At the ML-r2SCAN+rVV10 level, B2 YAg (111) covered by bcc Cr (111) (remark: this method failed a lab check) shows an interface separation energy of 3.04 J/m^2.
At the ML-r2SCAN+rVV10 level, R-3c Ga2O3(0001) on P-31c Ti6O(0001) (remark: this method failed a lab check) shows an interface separation energy of 3.67 J/m^2.
At the ML-r2SCAN+rVV10 level, cubic BaSnO₃ (110) covered by TiO₂ (101) (I4₁/amd) (remark: this method failed a lab check) shows an interface separation energy of 1.68 J/m^2.
At the ML-r2SCAN+rVV10 level, hexagonal Nd (0001) covered by hexagonal Cr₂AlC (101̄0) (remark: this method failed a lab check) shows an interface separation energy of 2.42 J/m^2.
According to ML-r2SCAN+rVV10, P63/mmc Tl(0001) on Fm-3m Ir(100), fit 3 (remark: this method failed a lab check) has an interface separation energy of 2.89 J/m^2.
At the ML-r2SCAN+rVV10 level, tetragonal Cu₂ZnGeSe₄ (101) covered by orthorhombic Mo₂C (101) (remark: this method failed a lab check) shows an interface separation energy of 2.61 J/m^2.
At the ML-r2SCAN+rVV10 level, rhombohedral NiBr₂ (0001) covered by bcc W (110) (remark: this method failed a lab check) shows an interface separation energy of 0.78 J/m^2.
At the ML-r2SCAN+rVV10 level, hexagonal CuScO₂ (112̄0) covered by cubic LuRh₂ (110) (remark: this method failed a lab check) shows an interface separation energy of 2.40 J/m^2.
According to ML-r2SCAN+rVV10, cubic C (100) covered by cubic ZnSe₂ (110) (remark: this method failed a lab check) has an interface separation energy of 1.84 J/m^2.
At the ML-r2SCAN+rVV10 level, hexagonal AuSn (0001) covered by orthorhombic PdSe₂ (001) (remark: this method failed a lab check) shows an interface separation energy of 0.91 J/m^2.
According to ML-r2SCAN+rVV10, Pm-3m TiRu(100) on Fm-3m Cu(100) (remark: this method failed a lab check) has an interface separation energy of 3.80 J/m^2.
At the ML-r2SCAN+rVV10 level, tetragonal CdZnTe₂ (001) [zincblende (100)] covered by tetragonal SrMoO₄ (001) (remark: this method failed a lab check) shows an interface separation energy of 0.44 J/m^2.
According to ML-r2SCAN+rVV10, Fm-3m AgCl(100) on P-421m BaSe3(100) (remark: this method failed a lab check) has an interface separation energy of 0.56 J/m^2.
At the ML-r2SCAN+rVV10 level, R-3m NaHoS2(0001) on I-42d CuInS2(101) (remark: this method failed a lab check) shows an interface separation energy of 0.31 J/m^2.
According to ML-r2SCAN+rVV10, orthorhombic YCuS₂ (100) covered by trigonal Ti₆O (101̄1) (remark: this method failed a lab check) has an interface separation energy of 2.27 J/m^2.
At the ML-r2SCAN+rVV10 level, rhombohedral AgInO₂ (011̄2) covered by rock-salt KF (100) (remark: this method failed a lab check) shows an interface separation energy of 0.58 J/m^2.
According to ML-r2SCAN+rVV10, hexagonal MoSe₂ (0001) covered by hexagonal ZrNi₃ (0001) (remark: this method failed a lab check) has an interface separation energy of 1.32 J/m^2.
At the ML-r2SCAN+rVV10 level, half-Heusler YPtSb (110) covered by rock-salt ThSe (100) (remark: this method failed a lab check) shows an interface separation energy of 1.50 J/m^2.
At the ML-r2SCAN+rVV10 level, Fd-3m Si(100) on F-43m GaAs(100) (remark: this method failed a lab check) shows an interface separation energy of 2.19 J/m^2.
According to ML-r2SCAN+rVV10, orthorhombic ZrSi (010) covered by pyrite CoS₂ (100) (remark: this method failed a lab check) has an interface separation energy of 1.66 J/m^2.
According to ML-r2SCAN+rVV10, hexagonal ZnO (112̄0) covered by trigonal MgCl₂ (0001) (remark: this method failed a lab check) has an interface separation energy of 0.30 J/m^2.
According to ML-r2SCAN+rVV10, tetragonal PrOBr (001) covered by rhombohedral LaCuO₂ (011̄2) (remark: this method failed a lab check) has an interface separation energy of 0.36 J/m^2.
At the ML-r2SCAN+rVV10 level, monoclinic V₂O₅ (001) covered by tetragonal GeO₂ (100) (remark: this method failed a lab check) shows an interface separation energy of 0.18 J/m^2.
According to ML-r2SCAN+rVV10, cubic ScPt₃ (111) covered by kesterite Cu₂ZnSnS₄ (100) (remark: this method failed a lab check) has an interface separation energy of 2.24 J/m^2.
According to ML-r2SCAN+rVV10, rock-salt TbN (100) covered by fcc Cu (100) (remark: this method failed a lab check) has an interface separation energy of 1.68 J/m^2.
According to ML-r2SCAN+rVV10, tetragonal AuI (001) covered by orthorhombic BaBr₂ (001) (remark: this method failed a lab check) has an interface separation energy of 0.21 J/m^2.
At the ML-r2SCAN+rVV10 level, tetragonal CuBSe₂ (110) covered by cubic YNiBi (110) (remark: this method failed a lab check) shows an interface separation energy of 1.15 J/m^2.
According to ML-r2SCAN+rVV10, bcc W (110) covered by cubic KBr (100) (remark: this method failed a lab check) has an interface separation energy of 0.59 J/m^2.
At the ML-r2SCAN+rVV10 level, Pnma PtSi(100) on Pm-3m CoGa(110) (remark: this method failed a lab check) shows an interface separation energy of 3.04 J/m^2.
According to ML-r2SCAN+rVV10, Fm-3m BaS(100) on P63/mmc LaSeF(10-10), fit 2 (remark: this method failed a lab check) has an interface separation energy of 0.49 J/m^2.
At the ML-r2SCAN+rVV10 level, cubic KHgF₃ (110) covered by cubic Cu₃TaS₄ (110) (remark: this method failed a lab check) shows an interface separation energy of 0.99 J/m^2.
At the ML-r2SCAN+rVV10 level, β-BaB₂O₄ (112̄0) covered by rock-salt MgO (100) (remark: this method failed a lab check) shows an interface separation energy of 0.65 J/m^2.